Estimates for ideal, clean interfaces

According to ML-predicted r2SCAN+rVV10, Pm-3m LuMg(110) on Pm-3m PrHg(111) has a work of separation of 1.86 J/m².

According to ML-predicted r2SCAN+rVV10, cubic antiperovskite Na3OCl(100) deposited on chalcopyrite-type CuPN2(101) has a work of separation of 1.85 J/m².

According to ML-predicted r2SCAN+rVV10, B2 PrHg(111) deposited on cubic YH2(111) has a work of separation of 1.2 J/m².

At the ML-predicted r2SCAN+rVV10 level, P63/mmc C(0001) on P63/mmc GaSe(0001) (remark: this method failed a lab check: work of separation) shows a work of separation of 0.3 J/m².

According to ML-predicted r2SCAN+rVV10, CuZn(110) on Sr-ended SrZrO3(101) (orthorhombic perovskite structure) (remark: this method failed a lab check: a work of adhesion's change between two substrates) has a work of separation of 1.08 J/m².

According to ML-predicted r2SCAN+rVV10, I4/mmm Sr3Ti2O7(001) on Fd-3m Ge(100) has a work of separation of 1.55 J/m².

According to ML-predicted r2SCAN+rVV10, hexagonal Ti2AlC(0001) deposited on hexagonal Mg(10-11) has a work of separation of 2.62 J/m².

According to ML-predicted r2SCAN+rVV10, Pm-3m ThRh3(100) on P63/mmc InSe(0001) (remark: this method failed a lab check: work of separation) has a work of separation of 2 J/m².

According to ML-predicted r2SCAN+rVV10, CsCl-type HoRh(110) deposited on orthorhombic PtGe2(110) has a work of separation of 2.74 J/m².

At the ML-predicted r2SCAN+rVV10 level, cubic FeCo(110) deposited on cubic YP(100) shows a work of separation of 2.35 J/m².

At the ML-predicted r2SCAN+rVV10 level, cubic YIr2(111) deposited on cubic TaC(100) shows a work of separation of 2.93 J/m².

At the ML-predicted r2SCAN+rVV10 level, hexagonal Ru(0001) deposited on tetragonal Cu2S(101) (remark: this method failed a lab check: work of separation) shows a work of separation of 2.42 J/m².

At the ML-predicted r2SCAN+rVV10 level, I-42d ZnGeAs2(100) on Pnnm InS(100) shows a work of separation of 0.32 J/m².

At the ML-predicted r2SCAN+rVV10 level, tetragonal Nb3Si2(110) deposited on α-Co2Si(001) shows a work of separation of 4.92 J/m².

At the ML-predicted r2SCAN+rVV10 level, cubic C(110) deposited on orthorhombic P2O5(100) shows a work of separation of 0.25 J/m².

At the ML-predicted r2SCAN+rVV10 level, rhombohedral B13C2(01-15) deposited on hexagonal Hf(0001) shows a work of separation of 4.98 J/m².